# Output of a DFT surrogate for known or invented materials

We ran ML-r²SCAN+U on CaScFe4F15 [P21/m] and found that its lead of parallel spins over the best other order is -32 meV per magnetic atom.
We ran ML-r2SCAN on rhombohedral WRu₆₂Sb [R3m] and found that its lead of parallel spins over the best other order is 0 meV per magnetic atom.
We ran ML-r²SCAN+rVV10 on rhombohedral Y₃HfCuPd₃Sb₄ [R3m] and found that its lead of parallel spins over the best other order is 0 meV per magnetic atom.
When CeNiSi3 [I4mm] is calculated with ML-r2SCAN, the lead of parallel spins over the best other order is -5 meV per magnetic atom.